Compound; Symmetry; Case; Functional; Remark; Ionization energy [eV]
Sc2Ti3N6; C2/m; (40-1) surface, from the bulk band edges; ML-HSE06; -; 4.80
Zr3Sn5O16; Cmmm; (131) surface, from the bulk band edges; ML-HSE06; -; 8.40
rhombohedral Al3B3H3O12Y; R3, rhombohedral; (2-1-16) facet, from the bulk band edges; ML-HSE06; -; 8.43
B2TeF6; P21; (001) surface, from the bulk band edges; ML-HSE06; -; 7.51
orthorhombic Cs2YReN4 (cesium yttrium rhenium nitride); Pmn21, orthorhombic; (110) facet, from the bulk band edges; ML-HSE06; -; 3.02
monoclinic KHoMo2O8 (potassium holmium molybdenum oxide); C2/c, monoclinic; (001) facet, from the bulk band edges; ML-HSE06; 4f levels left out; 8.46
triclinic C13H13N3O2S; P-1, triclinic; (010) facet, from the bulk band edges; ML-r2SCAN+rVV10; -; 5.21
hexagonal Cu3Ga2AlO6 (copper gallium aluminum oxide); P63/mcm, hexagonal; (0001) facet, from the bulk band edges; ML-r2SCAN+U; -; 4.58
tetragonal MgTm2O4 (magnesium thulium oxide); P42/mbc, tetragonal; (110) facet, from the bulk band edges; ML-HSE06; 4f levels left out; 6.19
CsRbAuP; P21/m; (012) surface, from the bulk band edges; ML-HSE06; -; 2.40
Na2PdCl4; P4/mmm; (110) surface, from the bulk band edges; ML-r2SCAN+rVV10; -; 5.41
Zn(SH)Br; P63mc; (10-10) surface, from the bulk band edges; ML-r2SCAN+rVV10; -; 6.76
orthorhombic AsN7Sc2Si3; Cmce, orthorhombic; (100) facet, from the bulk band edges; ML-r2SCAN; -; 5.41
CaVO3; P21/m; (001) surface, from the bulk band edges; ML-HSE06; -; 5.23
hexagonal Gd3AlVS7 (gadolinium aluminum vanadium sulfide); P63, hexagonal; (10-10) facet, from the bulk band edges; ML-HSE06; -; 5.36
LaInF6; R-3; (01-12) surface, from the bulk band edges; ML-r2SCAN; -; 10.17